Approximate values from a learned model for known or invented materials (not calculations):

Calculations on the Li2O(110)/Fe(110) interface with ML-r²SCAN+rVV10 yield a separation between the metal and substrate slabs of 2.2 Å. With ML-r²SCAN+rVV10, we obtain for the MoO2(100)/Ir(111) interface a separation between the metal and substrate slabs of 2.0 Å. Calculations on the Sr-terminated SrHfO3(010)/CuZn(110) interface with ML-r²SCAN+rVV10 yield a separation between the metal and substrate slabs of 2.7 Å. With ML-r²SCAN+rVV10, we obtain for the TiC(001)/Rh(111) interface a separation between the metal and substrate slabs of 1.8 Å. With ML-r²SCAN+rVV10, we obtain for the La2SiO5(100)/Cu3Au(111) interface a separation between the metal and substrate slabs of 2.4 Å. Calculations on the Ti-terminated Ti2AlN(0001)/Sb(0001) interface with ML-r²SCAN+rVV10 yield a separation between the metal and substrate slabs of 2.3 Å. Calculations on the Ti5Si3(10−10)/Cd(0001) interface with ML-r²SCAN+rVV10 yield a separation between the metal and substrate slabs of 2.2 Å. With ML-r²SCAN+rVV10, we obtain for CuAu(101) on Mg2SiO4(100) (olivine structure) a separation between the metal and substrate slabs of 2.2 Å. Calculations on the La2SiO5(−101)/CoAl(110) interface with ML-r²SCAN+rVV10 yield a separation between the metal and substrate slabs of 1.8 Å. With ML-r²SCAN+rVV10, we obtain for the LiF(110)/Au(001) interface a separation between the metal and substrate slabs of 2.6 Å. Calculations on the Ca-terminated CaTiO3(010)/Ru(0001) interface with ML-r²SCAN+rVV10 yield a separation between the metal and substrate slabs of 2.3 Å. Calculations on Mo(110) on V-ended V2AlC(0001) (211 MAX structure) with ML-r²SCAN+rVV10 yield a separation between the metal and substrate slabs of 2.3 Å.